{"compound": "SrSc4In15", "space_group": "P4/mmm", "method": "ML-DFT (r2SCAN)", "C_abs/V of a small sphere in water (400–700 nm) [μm²/μm³]": 13.3}
{"compound": "Sc2ZrNdGe2", "space_group": "P-4m2", "method": "ML-DFT (r2SCAN)", "C_abs/V of a small sphere in water (400–700 nm) [μm²/μm³]": 14.6}
{"compound": "Y₃Pd₈Zn", "space_group": "R3m, no. 160", "method": "ML-DFT (r2SCAN)", "C_abs/V of a small sphere in water (400–700 nm) [μm²/μm³]": 15.6}
{"compound": "Ca₈Ni₂Sb", "space_group": "C2/m, no. 12", "method": "ML-DFT (r2SCAN)", "C_abs/V of a small sphere in water (400–700 nm) [μm²/μm³]": 29.9}
{"compound": "YMg4Rh", "space_group": "Pmma", "method": "ML-DFT (r2SCAN)", "C_abs/V of a small sphere in water (400–700 nm) [μm²/μm³]": 23.1}
{"compound": "SrRh₃N", "space_group": "Pm3̄m, no. 221", "method": "ML-DFT (r2SCAN)", "C_abs/V of a small sphere in water (400–700 nm) [μm²/μm³]": 19.9}
{"compound": "CaCo₅Ga₂", "space_group": "Immm, no. 71", "method": "ML-DFT (r2SCAN)", "C_abs/V of a small sphere in water (400–700 nm) [μm²/μm³]": 18.4}
{"compound": "BaHoW₂", "space_group": "Amm2, no. 38", "method": "ML-DFT (r2SCAN)", "C_abs/V of a small sphere in water (400–700 nm) [μm²/μm³]": 14.5}
{"compound": "Pt₂AsTe", "space_group": "P6̄m2, no. 187", "method": "ML-DFT (r2SCAN)", "C_abs/V of a small sphere in water (400–700 nm) [μm²/μm³]": 18.8}
{"compound": "HfTi₂TaN₄", "space_group": "P2/m, no. 10", "method": "ML-DFT (r2SCAN)", "C_abs/V of a small sphere in water (400–700 nm) [μm²/μm³]": 47.5}
{"compound": "Sr₈LaSn₂₈Au₉", "space_group": "Cmcm, no. 63", "method": "ML-DFT (r2SCAN)", "C_abs/V of a small sphere in water (400–700 nm) [μm²/μm³]": 14.1}
{"compound": "Y₂₀Ag₂Ge₉S₂₈", "space_group": "C2/m, no. 12", "method": "ML-DFT (r2SCAN)", "C_abs/V of a small sphere in water (400–700 nm) [μm²/μm³]": 10.6}
{"compound": "HfTi2N3", "space_group": "C2/m", "method": "ML-DFT (r2SCAN)", "C_abs/V of a small sphere in water (400–700 nm) [μm²/μm³]": 49.9}
{"compound": "ZrTiMgPt", "space_group": "Pmmm, no. 47", "method": "ML-DFT (r2SCAN)", "C_abs/V of a small sphere in water (400–700 nm) [μm²/μm³]": 17.5}
{"compound": "Ca2Al3Ge", "space_group": "P4/nmm", "method": "ML-DFT (r2SCAN)", "C_abs/V of a small sphere in water (400–700 nm) [μm²/μm³]": 12.8}
{"compound": "LaNiOC", "space_group": "P4/nmm, no. 129", "method": "ML-DFT (r2SCAN)", "C_abs/V of a small sphere in water (400–700 nm) [μm²/μm³]": 20.0}
{"compound": "Sn₅Bi₄S", "space_group": "I4/mmm, no. 139", "method": "ML-DFT (r2SCAN)", "C_abs/V of a small sphere in water (400–700 nm) [μm²/μm³]": 7.99}
{"compound": "BaAuSn₂", "space_group": "Cmcm, no. 63", "method": "ML-DFT (r2SCAN)", "C_abs/V of a small sphere in water (400–700 nm) [μm²/μm³]": 16.5}
{"compound": "TiTeSe", "space_group": "P3m1, no. 156", "method": "ML-r2SCAN+rVV10", "C_abs/V of a small sphere in water (400–700 nm) [μm²/μm³]": 14.6}
{"compound": "Pu₆TaO₁₂", "space_group": "R3̄, no. 148", "method": "ML-DFT (r2SCAN)", "C_abs/V of a small sphere in water (400–700 nm) [μm²/μm³]": 3.70}
{"compound": "B₄YAg₂In", "space_group": "R3̄m, no. 166", "method": "ML-DFT (r2SCAN)", "C_abs/V of a small sphere in water (400–700 nm) [μm²/μm³]": 19.4}
{"compound": "Mn₁₃Fe₁₃Ge₄", "space_group": "C2/m, no. 12", "method": "ML-DFT (r2SCAN)", "C_abs/V of a small sphere in water (400–700 nm) [μm²/μm³]": 13.3}
{"compound": "Pd₉InSb₂", "space_group": "P4/mmm, no. 123", "method": "ML-DFT (r2SCAN)", "C_abs/V of a small sphere in water (400–700 nm) [μm²/μm³]": 13.3}
{"compound": "TmZr₂Sb₂As₄Ru₉", "space_group": "Immm, no. 71", "method": "ML-DFT (r2SCAN)", "C_abs/V of a small sphere in water (400–700 nm) [μm²/μm³]": 10.2}
{"compound": "V₃Cu₄Sn₂", "space_group": "P6̄2m, no. 189", "method": "ML-DFT (r2SCAN)", "C_abs/V of a small sphere in water (400–700 nm) [μm²/μm³]": 12.5}
{"compound": "Sc₄ZnGa", "space_group": "P2₁/m, no. 11", "method": "ML-DFT (r2SCAN)", "C_abs/V of a small sphere in water (400–700 nm) [μm²/μm³]": 18.1}
{"compound": "Y₃Ru₃Zn", "space_group": "Cmcm, no. 63", "method": "ML-DFT (r2SCAN)", "C_abs/V of a small sphere in water (400–700 nm) [μm²/μm³]": 13.3}
{"compound": "Si₃Ge₂Te₆", "space_group": "R3̄m, no. 166", "method": "ML-r2SCAN+rVV10", "C_abs/V of a small sphere in water (400–700 nm) [μm²/μm³]": 7.24}
{"compound": "Zr₄Te₉P₃", "space_group": "P2₁2₁2, no. 18", "method": "ML-DFT (r2SCAN)", "C_abs/V of a small sphere in water (400–700 nm) [μm²/μm³]": 11.6}
{"compound": "Rh2Cu", "space_group": "Pnma", "method": "ML-DFT (r2SCAN)", "C_abs/V of a small sphere in water (400–700 nm) [μm²/μm³]": 9.3}
{"compound": "MgAu₅Bi", "space_group": "P4/mmm, no. 123", "method": "ML-DFT (r2SCAN)", "C_abs/V of a small sphere in water (400–700 nm) [μm²/μm³]": 19.2}
{"compound": "SrAu₄Zn₂Ga", "space_group": "R3̄m, no. 166", "method": "ML-DFT (r2SCAN)", "C_abs/V of a small sphere in water (400–700 nm) [μm²/μm³]": 14.3}